Approximate values: calculated results with some random noise added.

The approximate DFT-HSE06 prediction for the E_bind for neutral pair from neutral constituents (positive = bound) of the Si_{Ga}–Zn_{Ga} complex in beta-gallium(III) oxide (C2/m) is 3.41 eV.
What does approximate DFT-HSE06 give for the migration barrier in all three dimensions of interstitial Mo diffusion in diamond-cubic silicon (q = 0) (remark: At the highest saddle the closed shell isn't the lowest electronic state; If the spin changes on the way, to 2 unpaired electrons, the barrier in r2SCAN could be as low as 2.26 eV; If the spin changes on the way, to 2 unpaired electrons, the barrier in HSE06 could be as low as 2.20 eV; If the spin changes on the way, to 4 unpaired electrons, the barrier in r2SCAN in the smaller cell could be as low as 2.32 eV)? about 2.47 eV.
Note that the approximate DFT-HSE06 E_bind for neutral pair from neutral constituents (positive = bound) for the Ta_{Mo}–V_{S} complex in molybdenite (molybdenum disulphide) (P6₃/mmc) is 0.7 eV.
As for diffusion of Ni-site Ag via Ni vacancies in fcc nickel, the vacancy–solute binding energy (positive values indicate attraction) with approximate DFT-r2SCAN comes out at about 0.25 eV.
